Estimated by a model fitted to DFT

ferroelectric orthorhombic hafnium dioxide, pair made of a Fe interstitial and a B substitutional on Hf (Fe_i–B_Hf) / surrogate HSE / binding energy (positive if they attract) (between neutral defects): 4.11 eV